Machine-learning estimates for possibly hypothetical materials (not first-principles results)

ML-r2SCAN run on yttrium borate (No. 62) finished: formation energy = -3.36 eV per atom
ML-HSE06 with spin-orbit coupling where it matters, averaged at 300 K, over all directions run on SrCuSF (No. 129) finished: mean hole mass in HSE06 = 1.21 mₑ
ML-r2SCAN+rVV10 run on melt-quenched amorphous Hf₀.₇₃Lu₀.₂₇OxNy (N/(N+O) = 0.5) (remark: a learned potential made the glass) finished: formation energy = -2.71 eV/atom
ML-r2SCAN run on Ca14Al5In7Ga31Se7 (P4/mbm) finished: bulk modulus = 57 GPa